Machine-learning estimates:

VPt–β-Ga2O3(-201) interface by ML-r2SCAN with HSE06 band edges (remark: this method failed a lab check) → electron barrier 0.0 eV
MgEr on diamond(111) by ML-r2SCAN with HSE06 band edges (remark: this method failed a lab check; 4f levels left out) → electron barrier 4.2 eV
YIr2–AlSb(001) interface by ML-r2SCAN with HSE06 band edges (remark: this method failed a lab check) → electron barrier 0.8 eV
Ni3B–GaN(000-1) interface by ML-r2SCAN with HSE06 band edges (remark: this method failed a lab check) → electron barrier 0.7 eV
TaMoN–c-BN(001) interface by ML-r2SCAN with HSE06 band edges (remark: this method failed a lab check) → electron barrier 3.4 eV
GdSi2–AlGaN2(0001) interface by ML-r2SCAN with HSE06 band edges (remark: this method failed a lab check; 4f levels left out) → electron barrier 1.1 eV
Y3Si5–GaN(0001) interface by ML-r2SCAN with HSE06 band edges (remark: this method failed a lab check) → electron barrier 0.6 eV
CrB–ZnO(000-1) interface by ML-r2SCAN with HSE06 band edges (remark: this method failed a lab check) → electron barrier -0.3 eV
Ta2Ni on AlN(0001) by ML-r2SCAN with HSE06 band edges (remark: this method failed a lab check) → electron barrier 2.7 eV
RhGa–diamond(001) interface by ML-r2SCAN with HSE06 band edges (remark: this method failed a lab check) → electron barrier 4.6 eV
V2Ga5–F-terminated diamond(111) interface by ML-r2SCAN with HSE06 band edges (remark: this method failed a lab check) → electron barrier 0.9 eV
Cr3Ge–α-Ga2O3(0001) interface by ML-r2SCAN with HSE06 band edges (remark: this method failed a lab check) → electron barrier 1.0 eV
Ti2Ga3–N-terminated diamond(001) interface by ML-r2SCAN with HSE06 band edges (remark: this method failed a lab check) → electron barrier 3.4 eV
ScRh–3C-SiC(110) interface by ML-r2SCAN with HSE06 band edges (remark: this method failed a lab check) → electron barrier 0.5 eV
Rh3Te2–AlGaAs2(110) interface by ML-r2SCAN with HSE06 band edges (remark: this method failed a lab check) → electron barrier 1.0 eV
HfB2–ZnO(10-10) interface by ML-r2SCAN with HSE06 band edges (remark: this method failed a lab check) → electron barrier -0.1 eV
V3Pt on BeTe(110) by ML-r2SCAN with HSE06 band edges (remark: this method failed a lab check) → electron barrier 1.7 eV
TaB2–GaN(10-10) interface by ML-r2SCAN with HSE06 band edges (remark: this method failed a lab check) → electron barrier 0.6 eV
NiSi2–GaN(0001) interface by ML-r2SCAN with HSE06 band edges (remark: this method failed a lab check) → electron barrier 0.5 eV
VPt3 on GaSb(110) by ML-r2SCAN with HSE06 band edges (remark: this method failed a lab check) → electron barrier 0.4 eV
ScZn on β-Ga2O3(001) by ML-r2SCAN with HSE06 band edges (remark: this method failed a lab check) → electron barrier -0.1 eV
Be5Au–AlGaAs2(001) interface by ML-r2SCAN with HSE06 band edges (remark: this method failed a lab check) → electron barrier 0.9 eV
Hf3Rh5–Si(110) interface by ML-r2SCAN with HSE06 band edges (remark: this method failed a lab check) → electron barrier 0.6 eV
TaB–Si(110) interface, with interfacial Se by ML-r2SCAN with HSE06 band edges (remark: this method failed a lab check) → electron barrier 0.3 eV